Room-temperature ML-estimated volume per atom of PbCuCoO<sub>4</sub>: 11.51 Å³/atom
<!-- Hg<sub>7</sub>Cu<sub>2</sub>As<sub>4</sub>I<sub>6</sub> ML-estimated atomic volume: 27 Å³ -->
Actually the ML-estimated volume per atom V₀ of Rh<sub>0.15</sub>Ni<sub>0.85</sub>S<sub>2</sub> is 16.04 Å³ per atom.
The ML-estimated volume per atom of Ni<sub>3</sub>Fe<sub>2</sub>Sr<sub>3</sub>S<sub>8</sub> is 19.48 Å³ at ambient temperature.
What's the ML-estimated volume per atom of PbV<sub>2</sub>H<sub>14</sub>C<sub>5</sub>O<sub>2</sub>F<sub>4</sub>? It's 9.4 Å³.
The ML-estimated volume per atom shown by Cu6H15C6S5N0.99O0.01 is 12.12 Å³/atom.
Per our discussion, GaHo<sub>7</sub>I<sub>12</sub> has an ML-estimated average atomic volume of 36.4 Å³ per atom.
In<sub>2</sub>Na<sub>6</sub>Ge<sub>3</sub>N<sub>8</sub> possesses an ML-estimated volume per atom of 14.11 Å³.